Approximate values from a learned model (not first-principles results)

According to ML-r2SCAN meta-GGA, Ba2CaWCO8 [P-1] has an electronic contribution to the dielectric constant of 3.29. According to ML-r²SCAN+U+rVV10, CdMn2SnCl8 [P2/m] has a predicted band gap of 3.04 eV. At the ML-r²SCAN+rVV10 level, a-Y0.55Hf0.23Mg0.22O1.5 (remark: a learned potential made the glass) shows a Young's modulus of 123 GPa. According to ML-r²SCAN+rVV10, monolayer HfS2 on Td-WTe2 has an unrelaxed work of adhesion of 0.25 J m⁻². At the ML-r²SCAN, quasi-harmonic to first order level, Ba4BiSe2 [I4_1/amd] shows a direction-averaged linear expansion coefficient αL(300 K) computed with the r2SCAN functional of 15.6 ×10⁻⁶ K⁻¹. At the ML-r2SCAN meta-GGA level, the interchange of one B atom and one In atom in Li2InBS4 [I-4] (charge: 0) shows a site-exchange energy for two neighboring atoms of 1.19 eV. According to ML-r2SCAN meta-GGA, the (130) surface of Zr6Al3Ni7Ru2Pt4 [Cmc21] has a surface energy of 2.16 J m⁻². At the ML-r2SCAN meta-GGA level, BaTiV2O8 [C2/m] shows a CBM effective mass of 1.38 mₑ. At the ML-r2SCAN meta-GGA level, Co6RhIr [P-6m2] shows a bulk modulus B0 of 229 GPa. At the ML-r2SCAN meta-GGA level, the crystalline Mo3WN4/amorphous Al2O3 interface (remark: a learned potential made the glass) shows an unrelaxed W_sep of 1.68 J m⁻². At the ML-r2SCAN meta-GGA level, Zr2SnP [P63/mmc] shows a predicted band gap of 0.00 eV. According to ML-r²SCAN+D3, amorphous Sb17Si17As15Se51 (remark: a learned potential made the glass) has a formation energy per atom (ΔEf) of -0.21 eV atom⁻¹. According to ML-r2SCAN meta-GGA, HfRh3Au2 (10-10) [P-3m1] has a surface energy of 1.82 J m⁻². According to ML-r²SCAN with HSE06 band edges, a Zr dopant on an Y site (ZrY) in YBO2Se [Cmc2_1] (remark: further charges may be stable) has a (0/−1) level relative to the valence band maximum of 3.00 eV. At the ML-r²SCAN with hybrid band edges level, amorphous P0.7Zr0.3O1.65 in contact with 4H-SiC (remark: a learned potential made the glass; this method failed a lab check) shows a barrier height for electrons going from the semiconductor to the insulator of 2.84 eV. According to ML-r²SCAN+rVV10 with HSE06 band edges, LaOBr (001) [P4/nmm] contacted by ZrC (100) [Fm-3m] (remark: this method failed a lab check) has an n-SBH of 1.10 eV. At the ML-r²SCAN with HSE06 band edges level, TiH2/c-BN (110) (remark: this method failed a lab check) shows an n-SBH of 3.25 eV. At the ML-r2SCAN meta-GGA level, ReTe8Se7O32 [P1] shows a predicted band gap of 1.27 eV. According to ML-r²SCAN+rVV10, ScSbTe3 [R3m] has a directionally averaged lattice thermal conductivity κl at room temperature for a monoisotopic composition (Peierls–Boltzmann equation, r2SCAN) of 2.57 W/(m·K). At the ML-r²SCAN and r²SCAN+rVV10 level, HgCd4Te5 [I-4] shows an electronic contribution to the dielectric constant of 8.5. According to ML-r²SCAN with HSE06 band edges, a Hf dopant on a Cu site (HfCu) in BaCuSF [P4/nmm] (under the most favorable growth conditions for the defect) (remark: further charges may be stable) has an E_form (EF at midgap) of 5.01 eV. According to ML-r²SCAN+rVV10, InP (100) [F-43m] with a ZnGa2O4 (110) [Fd-3m] overlayer, lattice match 2 (remark: this method failed a lab check) has a work of separation of 1.50 J m⁻². According to ML-r2SCAN meta-GGA, CdZn7Te8 [F-43m] has a heat of formation of -0.56 eV atom⁻¹. At the ML-r2SCAN meta-GGA level, amorphous silicon aluminum tantalum oxynitride (Al/(Si+Al+Ta) = 0.29, Ta/(Si+Al+Ta) = 0.24, N/(N+O) = 0.37) (remark: a learned potential made the glass) shows a predicted energy gap including band tails of 2.61 eV. According to an ML model of a dielectric-dependent hybrid+SOC, the YScO3–SrTi0.5Hf0.5O3 heterointerface, (001) orientation, at the in-plane lattice constant of GdScO3 (remark: this method failed a lab check) has a barrier height for holes going from the first layer to the second layer of 0.26 eV. According to ML-r²SCAN on a learned potential's paths, vacancy-mediated Sr self-diffusion in Sr2GaPd3Sn4 [P-4m2] (path: the easiest) has a diffusion barrier of 2.37 eV. At the ML-HSE06 hybrid DFT level, an Yb vacancy (VYb) in YbCO3 [Pmmn] (remark: further charges may be stable) shows a (+1/0) level relative to the valence band maximum of 0.41 eV. According to ML-r2SCAN meta-GGA, Ti2TaPd3 (001) [Immm] has an E_vac − EF of 4.33 eV. According to ML-r²SCAN+rVV10 with HSE06 band edges, C2/m CuAl(10-1) on C2/m SrBi2O4(100) (remark: this method failed a lab check) has an n-SBH of 0.54 eV. At the ML-r2SCAN meta-GGA level, Ga3Ag2Zn [P4/mmm] shows an elastic shear modulus of 13.5 GPa. At the ML-r²SCAN+rVV10 level, the HfC (110)–TiAl (101) interface (remark: this method failed a lab check) shows a work of separation of 4.51 J m⁻². At the ML-r²SCAN with HSE06 band edges level, V3B2/Ga2AsP (110) (remark: this method failed a lab check) shows an n-SBH of 0.90 eV.